Crystal	Space group	System	Functional	Four phonon percent of heat carrying phonons scattering
triclinic MgInO(BO3)	P-1	at 300 K	ML-r²SCAN+U	7.0
orthorhombic BaZnO2	Amm2	at 300 K	ML-r²SCAN	9.2
orthorhombic Y2PdO4	Pbca	at 300 K	ML-r²SCAN	6.4
Ca3Bi2Te6	R-3m	at 300 K	ML-r²SCAN+rVV10	8.4
LiHgZn3InS6	C2	at 300 K	ML-r²SCAN	21.1
KBiS2	R-3m	at 300 K	ML-r²SCAN+rVV10	12.8
rhombohedral Na2PdCl6	R-3	at 300 K	ML-r²SCAN+rVV10	18.9
monoclinic AuMoO3	C2/c	at 300 K	ML-r²SCAN+rVV10	15.3
monoclinic Tl2Pb2USe6	C2/m	at 300 K	ML-r²SCAN	15.9
Y2Ni2O5	P42/m	at 300 K	ML-r²SCAN+U	3.38
trigonal BaMoSbO6	P312	at 300 K	ML-r²SCAN	6.8
In4BBr6	Pbam	at 300 K	ML-r²SCAN	23.1
monoclinic Mg5Co3Bi2B5O20	Pc	at 300 K	ML-r²SCAN	5.57
Y3CuO5	P63/mmc	at 300 K	ML-r²SCAN	10.3
monoclinic Ag2Al2GeO6	C2/m	at 300 K	ML-r²SCAN	9.3
orthorhombic Tl2At4S3	Cmcm	at 300 K	ML-r²SCAN	19.5